Surrogate-model predictions for possibly hypothetical materials (not simulated directly)

[ML-HSE06 + SOC] Al0.8125Ga0.1875As0.125Sb0.875/InAlAs (In content 37.5%) heterojunction, (001) orientation, at the in-plane lattice constant of GaSb (remark: this method failed a lab check): hole barrier from the first layer into the second = 0.32 eV
[ML-HSE06 + SOC] Al0.1875Ga0.8125N/Mg0.125Cd0.125Zn0.75O on Al0.1875Ga0.8125N(10−10) (remark: this method failed a lab check): hole barrier from the first layer into the second = -0.16 eV
[ML-HSE06 + SOC] ZnO/In0.1875Al0.5625Ga0.25N heterojunction, (10−10) orientation, at the in-plane lattice constant of GaN (remark: this method failed a lab check): hole barrier from the first layer into the second = 0.25 eV
[ML-HSE06 + SOC] ZnCdSe (Zn content 43.75%)/In0.625Al0.3125Ga0.0625As heterojunction, (110) orientation, at the in-plane lattice constant of GaSb (remark: this method failed a lab check): hole barrier from the first layer into the second = -0.73 eV